A fitted model's guesses for possibly hypothetical materials (not calculations):

ordered Ba0.25Ca0.75La2Rh9 (space group R-3m, #166) by ML-r2SCAN => speed of sound (transverse waves) 2.20 km s⁻¹
Hf2CoGe2 (space group C222, #21) by ML-r2SCAN => speed of sound (transverse waves) 2.79 km s⁻¹
TaTe2Pt5 (space group I4/mmm, #139) by ML-r2SCAN => speed of sound (transverse waves) 1.55 km s⁻¹
Ca2Mg2Al15 (space group Cmm2, #35) by ML-r2SCAN => speed of sound (transverse waves) 3.51 km s⁻¹
YHCl (space group R-3m, #166) by ML-r²SCAN+rVV10 => speed of sound (transverse waves) 2.25 km s⁻¹
LaRuTaF (space group P4/nmm, #129) by ML-r2SCAN => speed of sound (transverse waves) 2.15 km s⁻¹
Hf6Zn2N (space group Fm-3m, #225) by ML-r2SCAN => speed of sound (transverse waves) 2.08 km s⁻¹
Mn3TiPt4 (space group P4/mmm) by ML-r2SCAN => speed of sound (transverse waves) 2.61 km s⁻¹
Y2Sn (space group I4/mmm, #139) by ML-r2SCAN => speed of sound (transverse waves) 2.51 km s⁻¹
Al3Zn4GaCuAu (space group P3, #143) by ML-r2SCAN => speed of sound (transverse waves) 2.29 km s⁻¹
La2Rh4As3 (space group Pmn2_1, #31) by ML-r2SCAN => speed of sound (transverse waves) 2.30 km s⁻¹
V3Ir4Si (space group P4/mmm, #123) by ML-r2SCAN => speed of sound (transverse waves) 3.16 km s⁻¹
MnAgAuGa (space group P-4m2, #115) by ML-r2SCAN => speed of sound (transverse waves) 1.36 km s⁻¹
Zn2PtP (space group P4/mmm, #123) by ML-r2SCAN => speed of sound (transverse waves) 1.66 km s⁻¹
Y2Cu3Ga5 (space group P-4m2) by ML-r2SCAN => speed of sound (transverse waves) 2.55 km s⁻¹
NaEu3V2Sb5O16 (space group I-43m, #217) by ML-r2SCAN => speed of sound (transverse waves) 2.50 km s⁻¹
SmTi3C3 (space group P63/mmc) by ML-r2SCAN => speed of sound (transverse waves) 4.46 km s⁻¹
Tm3Al4Ga3Co (space group P-3m1) by ML-r2SCAN => speed of sound (transverse waves) 2.96 km s⁻¹
Ga2Ni21B6 (space group Fm-3m) by ML-r2SCAN => speed of sound (transverse waves) 3.27 km s⁻¹
C6H8OCuBr2 (space group C2/c, #15) by ML-r²SCAN+rVV10 => speed of sound (transverse waves) 1.69 km s⁻¹
SrCuSF (space group P4/nmm, #129) by ML-r2SCAN => speed of sound (transverse waves) 2.68 km s⁻¹
InMg (space group Cmme) by ML-r2SCAN => speed of sound (transverse waves) 1.99 km s⁻¹
Zr12CuAl3 (space group P4/mmm) by ML-r2SCAN => speed of sound (transverse waves) 2.83 km s⁻¹
Ca6PdSb2 (space group P-62m, #189) by ML-r²SCAN+rVV10 => speed of sound (transverse waves) 2.46 km s⁻¹